{"formula": "CuAu-I-type MnPt(101) deposited on cubic Laves phase MgCu2(111)", "xc": "ML-r2SCAN+rVV10", "remark": "this method failed a lab check", "interfacial work of separation [J/m2]": 3.42}
{"formula": "cubic Mg2Ge(110) deposited on TiSi2(010) (Cmcm)", "xc": "ML-r2SCAN+rVV10", "remark": "this method failed a lab check", "interfacial work of separation [J/m2]": 1.92}
{"formula": "R-3c LaAlO3(11-20) on Pnma PtSi(011)", "xc": "ML-r2SCAN+rVV10", "remark": "this method failed a lab check", "interfacial work of separation [J/m2]": 1.62}
{"formula": "cubic HfC(100) deposited on tetragonal NdOBr(001)", "xc": "ML-r2SCAN+rVV10", "remark": "this method failed a lab check", "interfacial work of separation [J/m2]": 0.34}
{"formula": "cubic ThN(100) deposited on cubic GaP(110)", "xc": "ML-r2SCAN+rVV10", "remark": "this method failed a lab check", "interfacial work of separation [J/m2]": 1.71}
{"formula": "hexagonal Hf(0001) deposited on orthorhombic SrSn(010)", "xc": "ML-r2SCAN+rVV10", "remark": "this method failed a lab check", "interfacial work of separation [J/m2]": 1.54}
{"formula": "monoclinic LaNbO4(010) deposited on tetragonal Ta2Ni(110), lattice match 2", "xc": "ML-r2SCAN+rVV10", "remark": "this method failed a lab check", "interfacial work of separation [J/m2]": 2.53}
{"formula": "orthorhombic Te2SO7(010) deposited on cubic BaSnO3(110), lattice match 2", "xc": "ML-r2SCAN+rVV10", "remark": "this method failed a lab check", "interfacial work of separation [J/m2]": 0.56}
{"formula": "hexagonal Co(10-10) deposited on cubic PbF2(111)", "xc": "ML-r2SCAN+rVV10", "remark": "this method failed a lab check", "interfacial work of separation [J/m2]": 0.90}
{"formula": "orthorhombic LaFeO3(100) deposited on cubic AlP(110)", "xc": "ML-r2SCAN+rVV10", "remark": "this method failed a lab check", "interfacial work of separation [J/m2]": 1.97}
{"formula": "Pnma NaMgF3(101) on I-42m Cu2WS4(001)", "xc": "ML-r2SCAN+rVV10", "remark": "this method failed a lab check", "interfacial work of separation [J/m2]": 0.32}
{"formula": "Co2Si-type Ni2Ge(100) deposited on orthorhombic AlGaN2(010) [wurtzite (10-10)]", "xc": "ML-r2SCAN+rVV10", "remark": "this method failed a lab check", "interfacial work of separation [J/m2]": 2.42}
{"formula": "trigonal SrMg2Bi2(10-11) deposited on spinel MgSc2S4(110)", "xc": "ML-r2SCAN+rVV10", "remark": "this method failed a lab check", "interfacial work of separation [J/m2]": 0.70}
{"formula": "Fm-3m Rb2Te(111) on F-43m FeI(110)", "xc": "ML-r2SCAN+rVV10", "remark": "this method failed a lab check", "interfacial work of separation [J/m2]": 0.18}
{"formula": "orthorhombic GeF2(101) deposited on monoclinic LaTaO4(100), lattice match 2", "xc": "ML-r2SCAN+rVV10", "remark": "this method failed a lab check", "interfacial work of separation [J/m2]": 0.95}
{"formula": "cubic TiW(100) [bcc (100)] deposited on 4H SiC(10-10)", "xc": "ML-r2SCAN+rVV10", "remark": "this method failed a lab check", "interfacial work of separation [J/m2]": 4.20}
{"formula": "cubic RuAl(111) deposited on hexagonal BaNiO3(10-10)", "xc": "ML-r2SCAN+rVV10", "remark": "this method failed a lab check", "interfacial work of separation [J/m2]": 1.91}
{"formula": "cubic LaPt2(110) deposited on β-ZrMo2O8(001)", "xc": "ML-r2SCAN+rVV10", "remark": "this method failed a lab check", "interfacial work of separation [J/m2]": 2.09}
{"formula": "413 MAX phase AlTi4N3(0001) deposited on orthorhombic CuSe2(010)", "xc": "ML-r2SCAN+rVV10", "remark": "this method failed a lab check", "interfacial work of separation [J/m2]": 4.28}
{"formula": "Fm-3m NdTe(100) on Fm-3m SrS(100), fit 2", "xc": "ML-r2SCAN+rVV10", "remark": "this method failed a lab check", "interfacial work of separation [J/m2]": 0.51}
{"formula": "Pnma PdSi(101) on Pmmn CuSe(001)", "xc": "ML-r2SCAN+rVV10", "remark": "this method failed a lab check", "interfacial work of separation [J/m2]": 0.92}
{"formula": "CsCl-type VTc(111) deposited on tetragonal SrS2(100)", "xc": "ML-r2SCAN+rVV10", "remark": "this method failed a lab check", "interfacial work of separation [J/m2]": 3.02}
{"formula": "Pm-3m TmIn3(111) on Pmc21 AlGaN2(010) [wurtzite (10-10)]", "xc": "ML-r2SCAN+rVV10", "remark": "this method failed a lab check", "interfacial work of separation [J/m2]": 1.92}
{"formula": "hexagonal MoSe2(0001) deposited on body-centered cubic W(100), lattice match 3", "xc": "ML-r2SCAN+rVV10", "remark": "this method failed a lab check", "interfacial work of separation [J/m2]": 1.76}